Surrogate-model predictions

| Crystal | Method | Remark | Result |
|---|---|---|---|
| Na(110) on AlF3(11−20) (rhombohedral trifluoride structure) | ML-estimated r²SCAN+rVV10 | this method failed a lab check: a work of adhesion's change between two substrates | work of interfacial separation per unit area 0.58 J m⁻² |
| orthorhombic Cu3Sn(100)/tetragonal InPS4(100) interface | ML-estimated r²SCAN+rVV10 | this method failed a lab check: work of separation | interface separation energy 0.73 J m⁻² |
| rhombohedral PdCoO2(0001)/orthorhombic NbB(001) interface | ML-estimated r²SCAN+rVV10 | - | interface separation energy 5.15 J m⁻² |
| Ni(001) on Mo-ended Mo3Si(001) (A15 structure) | ML-estimated r²SCAN+rVV10 | this method has passed no lab check, and failed one on pairs that react | work of interfacial separation per unit area 4.14 J m⁻² |
| L12 VRh3(110)/orthorhombic LaFeO3(100) interface | ML-estimated r²SCAN+rVV10 | this method failed a lab check: work of separation | interface separation energy 2.78 J m⁻² |
| cubic LaPb3(100)/rhombohedral CaMgC2O6(10-14) interface | ML-estimated r²SCAN+rVV10 | this method failed a lab check: work of separation | interface separation energy 0.7 J m⁻² |
| trigonal Ni2In3(01-11)/bcc Li(110) interface | ML-estimated r²SCAN+rVV10 | - | interface separation energy 1.87 J m⁻² |
| rutile RuO2(100)/anti-Ruddlesden-Popper Ca4P2O(001) interface | ML-estimated r²SCAN+rVV10 | this method failed a lab check: work of separation | interface separation energy 1.74 J m⁻² |
| marcasite-type CuSe2(010)/orthorhombic CoGe2(111) interface | ML-estimated r²SCAN+rVV10 | - | interface separation energy 1.01 J m⁻² |
| hexagonal Pt2B(10-10)/cubic TiN(100) interface | ML-estimated r²SCAN+rVV10 | - | interface separation energy 2.13 J m⁻² |
| rhombohedral Sb2TeSe2(0001)/trigonal CaMg2Bi2(0001) interface | ML-estimated r²SCAN+rVV10 | - | interface separation energy 0.39 J m⁻² |
| tetragonal VNi3(101)/hexagonal TaSi2(10-10) interface | ML-estimated r²SCAN+rVV10 | - | interface separation energy 5.13 J m⁻² |